1. hexagonal rubidium strontium chloride RbSrCl3 [P6_3/mmc]: ML-r²SCAN+rVV10 and r²SCAN average LO phonon energy 17.0 meV
2. orthorhombic BaLaAgTe2S [Cmcm]: ML-r²SCAN+rVV10 and r²SCAN average LO phonon energy 21.8 meV
3. Cu2Si2SeS3 [C2]: ML-r2SCAN meta-GGA average LO phonon energy 45.9 meV
4. tetragonal YScO2Se [P4mm]: ML-r2SCAN meta-GGA average LO phonon energy 49.3 meV
5. rhombohedral InRbSeO [R3m]: ML-r²SCAN+rVV10 and r²SCAN average LO phonon energy 30.6 meV
6. rhombohedral barium aluminum selenide Ba2Al10Se17 [R-3c]: ML-r2SCAN meta-GGA average LO phonon energy 21.5 meV
7. NdAlO3 [Pnma]: ML-r2SCAN meta-GGA average LO phonon energy 73.3 meV
8. hexagonal KLi3Al3SnP15 [P6_3mc]: ML-r²SCAN+rVV10 and r²SCAN average LO phonon energy 25.8 meV
9. tetragonal HoSeF [P4/nmm]: ML-r2SCAN meta-GGA average LO phonon energy 33.8 meV
10. monoclinic SbBiO3 [P2_1/c]: ML-r²SCAN+rVV10 and r²SCAN average LO phonon energy 48.0 meV
11. rhombohedral RbZn(BF4)3 [R3]: ML-r2SCAN meta-GGA average LO phonon energy 40.7 meV
12. tetragonal barium yttrium aluminum telluride BaYAlTe4 [P4/nbm]: ML-r²SCAN+rVV10 and r²SCAN average LO phonon energy 19.8 meV
13. triclinic BeGa2TeSeO2 [P1]: ML-r²SCAN+rVV10 and r²SCAN average LO phonon energy 48.8 meV
14. triclinic CsGaUO2(BrO4)2 [P-1]: ML-r2SCAN meta-GGA average LO phonon energy 29.0 meV
15. trigonal ordered La2Te0.375S2.625 [P-3]: ML-r2SCAN meta-GGA average LO phonon energy 31.3 meV
16. monoclinic yttrium fluoride YF3 [P2/c]: ML-r2SCAN meta-GGA average LO phonon energy 57.5 meV